Estimated by a model fitted to DFT

formula & space group & case & method & result \\
\hline
cubic boron arsenide & - & Re–Re defect pair (ReB–ReB) & ML-estimated HSE06 & binding energy (positive if they attract) (Re_B(+1) + Re_B(+1) → Re_B–Re_B(+2)) 0.28 eV \\
2H-WSe2 & P63/mmc & C on Se's site next to interstitial H & ML-HSE06 & binding energy (positive if they attract) (between neutral defects) 2.43 eV \\
zinc-blende GaAs & F-43m & interstitial Cr next to interstitial Li & ML-predicted HSE06 & binding energy (positive if they attract) (Fermi level at the valence band's top) -0.29 eV \\
monoclinic ZrO2 & P21/c & Mg on Zr's site next to interstitial Cl & ML-predicted HSE06 & binding energy (positive if they attract) (Mg_Zr(-2) + Cl_i(-1) → Mg_Zr–Cl_i(-3)) 0.35 eV \\
diamond-cubic Ge & Fd-3m & B on Ge's site next to interstitial Be & estimated HSE06 & binding energy (positive if they attract) (Fermi level at the valence band's top) 0.78 eV \\
bixbyite yttrium sesquioxide & - & manganese replacing yttrium complexed with indium replacing yttrium & ML-predicted HSE06 & binding energy (positive if they attract) (In_Y(-2) + Mn_Y(-1) → In_Y–Mn_Y(-3)) -0.09 eV \\
2H-aluminum nitride & - & Ni–Nb defect pair (Ni$_{\mathrm{i}}$–Nb$_{\mathrm{Al}}$) & ML-predicted HSE06 & binding energy (positive if they attract) (Nb_Al(-1) + Ni_i(-1) → Nb_Al–Ni_i(-2)) 1.13 eV \\
copper(I) oxide (Cu$_2$O) & Pn$\bar{3}$m, #224 & Na–Ta defect pair (Na$_{\mathrm{i}}$–Ta$_{\mathrm{Cu}}$) & ML-predicted HSE06 & binding energy (positive if they attract) (Fermi level at the conduction band's bottom) 0.09 eV \\